Surrogate-model predictions (not simulated directly)

Calculations on AsCa2PtSc2Sr14 (Cmcm) with ML-r²SCAN yield a predicted E_gap of 0.00 eV.
Calculations on a (211)-oriented Hg2Mg2Pd surface (I4/mmm) with ML-r²SCAN yield an electron work function of 3.95 eV.
With ML-r²SCAN+U, we obtain for Li5UO5 (C2/m) a predicted E_gap of 2.57 eV.
With ML-r²SCAN, we obtain for the CaAl2/3C-SiC(110) interface an interface energy per unit area of 1.93 J m⁻².
With ML-HSE06 with spin–orbit coupling, we obtain for the In0.25Ga0.75As0.1875P0.8125/ZnSeTe (Te fraction 0.1875) heterojunction, coherently strained to (001)-oriented Al0.3125Ga0.6875As (remark: this method failed a lab check) a band offset VBM(In0.25Ga0.75As0.1875P0.8125) − VBM(ZnSe0.8125Te0.1875) of 0.22 eV.
Calculations on amorphous As–Te–Se (15 at.% As, 36 at.% Te and 49 at.% Se) with an ML model of a learned potential yield a density ρ of 4.87 g/cm³.
With ML-r²SCAN, we obtain for amorphous indium zinc gallium silicon oxide (Zn/(In+Zn+Ga+Si) = 0.33, Ga/(In+Zn+Ga+Si) = 0.15, Si/(In+Zn+Ga+Si) = 0.08) (remark: a learned potential made the glass) a low-frequency dielectric constant of 13.5.
Calculations on the InGaAs (In fraction 0.125)/InGaP (In fraction 0.625) heterojunction, coherently strained to (001)-oriented In0.1875Al0.8125As with ML-HSE06 with spin–orbit coupling (remark: this method failed a lab check) yield a band offset VBM(In0.125Ga0.875As) − VBM(In0.625Ga0.375P) of 0.45 eV.
With ML-r²SCAN+rVV10, we obtain for Ir(100) [Fm-3m] on a CaF2(110) [Fm-3m] substrate (remark: this method failed a lab check) an interfacial work of separation of 0.71 J m⁻².
With ML-HSE06, we obtain for selenium incorporated on the arsenic sublattice (Se_As) in As2GeZn (I-42d) (remark: further charges may be stable) a (+1/0) defect level above the top of the valence band of 1.02 eV.
With ML-r²SCAN, we obtain for a (211)-oriented Fe4RuTi5 surface (P4/m) a surface energy γ of 2.77 J m⁻².
With ML-r²SCAN+rVV10, we obtain for RuAl(110) [Pm-3m] on a CaO(100) [Fm-3m] substrate (remark: this method failed a lab check) an interfacial work of separation of 1.05 J m⁻².
With ML-r²SCAN, we obtain for InMgPdTi (P4mm) (remark: without LO-TO splitting) a top zone-centre optical mode of 274 cm⁻¹.
With ML-r²SCAN+rVV10, we obtain for O4SSr (Pnma) a formation energy per atom of -2.48 eV/atom.
Calculations on C2/m Nb2Se(001) on Immm LiC(101) with ML-r²SCAN+rVV10 with HSE06 band edges (remark: this method failed a lab check) yield an n-type Schottky barrier height of 1.08 eV.
With ML-r²SCAN, we obtain for AgSi3 (Cmmm) a formation energy per atom of 0.16 eV/atom.